Estimated by a model fitted to DFT

Crystal; Space group; Case; Functional; Remark; Result
β-gallium oxide; #12; substitutional Te on the O site neighboring substitutional Zn on the Ga site; surrogate HSE06 hybrid DFT; shallow levels aren't counted; (3+/+) CTL above the VBM 1.36 eV
4H-silicon carbide; #186; substitutional B on the C site neighboring substitutional Ge on the C site; ML-predicted HSE06 hybrid DFT; shallow levels aren't counted; (0/-) CTL above the VBM 1.21 eV
monoclinic ZrO2; P21/c; C on Zr's site next to Hf on Zr's site; ML-HSE06 hybrid DFT; -; E_bind (> 0 is attractive) for C_{Zr}^× + Hf_{Zr}^× -> (C_{Zr}-Hf_{Zr})^× 0.09 eV
wurtzite AlN; P63mc; Li on Al's site next to a vacancy of Al; ML-estimated HSE06 hybrid DFT; shallow levels aren't counted; (+/0) CTL above the VBM 1.09 eV
theta-alumina; #12; substitutional W on the Al site neighboring a Li interstitial; estimated HSE06 hybrid DFT; -; E_bind (> 0 is attractive) for W_{Al}^••• + Li_{i}^• -> (W_{Al}-Li_{i})^•••• -1.27 eV
β-silicon nitride; -; substitutional C on the Si site neighboring substitutional Fe on the Si site; estimated HSE06 hybrid DFT; -; E_bind (> 0 is attractive) for C_{Si}^× + Fe_{Si}^× -> (C_{Si}-Fe_{Si})^× 0.72 eV
silicon; -; Pd substitutional neighboring a Sn substitutional; ML-HSE06 hybrid DFT; shallow levels aren't counted; (0/-) CTL above the VBM 0.97 eV
monoclinic hafnium oxide; #14; substitutional Mn on the Hf site neighboring a Co interstitial; ML-HSE06 hybrid DFT; -; E_bind (> 0 is attractive) for Mn_{Hf}^× + Co_{i}^•• -> (Mn_{Hf}-Co_{i})^•• 0.94 eV
In2O3; Ia-3; Ta migration by the vacancy mechanism, bixbyite, on In's site, paired with a vacancy of In, charge -1; ML-predicted r2SCAN meta-GGA; -; migration barrier 3.13 eV
GaN; P63mc; Mo migration by the interstitial mechanism, wurtzite, charge +4; ML-r2SCAN meta-GGA; -; migration barrier 1.71 eV
monoclinic HZO; #7; substitutional W on the Hf site neighboring a Li interstitial, modeled as an ordered alloy; ML-HSE06 hybrid DFT; -; E_bind (> 0 is attractive) for Fermi level at the host's own trapped hole's level 0.03 eV
InP; F-43m; W migration by the interstitial mechanism, zinc-blende, charge +2; ML-r2SCAN meta-GGA; -; migration barrier 1.38 eV
zinc oxide; -; substitutional La on the Zn site neighboring a vanadium interstitial; ML-estimated HSE06 hybrid DFT; -; E_bind (> 0 is attractive) for La_{Zn}^• + vanadium_{i}^• -> (La_{Zn}-vanadium_{i})^•• -0.4 eV